Estimated by a model fitted to DFT

crystal  symmetry  case  theory  remark  result
alpha-quartz SiO₂  P3₂21, No. 154  Nb(Si)–P(Si) complex  surrogate HSE06  shallow levels aren't counted  (+1/0) defect level below the bottom of the conduction band 3.11 eV
diamond cubic Si  -  Al(Si)–Ga(Si) complex  ML-HSE06  shallow levels aren't counted  (-1/-2) defect level above the top of the valence band 0.85 eV